# Output of a DFT surrogate for possibly hypothetical materials (not first-principles results)

Ta2C in P-3m1, Ta migration by the vacancy mechanism, path: the easiest / ML-r2SCAN on a learned potential's paths / E$_m$: 3.1 eV
O3 Sb1 Zn1 in No. 146, vacancy-mediated zinc self-diffusion, ion charge: 2, path: the easiest / ML-HSE06 on a learned potential's paths / E$_m$: 1.2 eV
Ba5Ge8O21 in C2/c, Ba migration by the vacancy mechanism, charge: 2, path: the easiest / ML-r2SCAN on a learned potential's paths / E$_m$: 1.2 eV
Ge3 Mg1 Ni1 in No. 65, vacancy-mediated germanium self-diffusion, path: the easiest / ML-r2SCAN on a learned potential's paths / E$_m$: 0.5 eV
F5 Hf1 In1 in No. 14, diffusion of interstitial fluorine, ion charge: -1, path: the easiest / ML-HSE06 on a learned potential's paths / E$_m$: 0.4 eV
Sr6Pd2Cu in C2/m, Sr migration by the interstitial mechanism, path: the easiest / ML-r2SCAN on a learned potential's paths / E$_m$: 0.3 eV
Ba2Al2ZnPt3 in R3, Pt migration by the vacancy mechanism, path: the easiest / ML-r2SCAN on a learned potential's paths / E$_m$: 1.8 eV
Ba2 Cr1 Nb1 S6 in No. 12, vacancy-mediated sulfur self-diffusion, ion charge: -2, path: the easiest / ML-HSE06 on a learned potential's paths / E$_m$: 0.7 eV
Ag4 Cu6 S20 Si5 Zn5 in No. 31, diffusion of interstitial copper, ion charge: 1, path: the easiest / ML-HSE06 on a learned potential's paths / E$_m$: 0.2 eV
Ca2 O6 Ti1 Zr1 in No. 225, diffusion of interstitial calcium, ion charge: 2, path: the easiest / ML-HSE06 on a learned potential's paths / E$_m$: 0.7 eV
La5Y6 in Cmmm, Y migration by the vacancy mechanism, path: the easiest / ML-r2SCAN on a learned potential's paths / E$_m$: 0.6 eV
Zr2NiRh3 in Cmcm, Ni migration by the vacancy mechanism, path: the easiest / ML-r2SCAN on a learned potential's paths / E$_m$: 1.5 eV